Estimates, from a fitted model

# ML-estimated lattice constant a [ångströms]; ML-estimated Young's modulus [GPa]
Gd3ZnGaO7 [P63] | 8.55, 154
Ti0.73Fe1.27O3 [R-3, No. 148] | 6.46, 155
Ca2 Cu4 Mg3 [P-62m, No. 189] | 7.12, 56
Al1 Ca1 H1 Sn1 [P3m1, No. 156] | 4.370, 72